# ML estimates for known or invented materials

| crystal | functional | remark | conduction band offset (Ta<sub>0.8</sub>Ca<sub>0.2</sub>O<sub>2.2</sub> relative to 4H-SiC) [eV] |
|---|---|---|---|
| amorphous Ta0.8Ca0.2O2.2 on 4H-SiC | ML-r²SCAN with hybrid band edges | a learned potential made the glass; this method failed a lab check | 0.34 |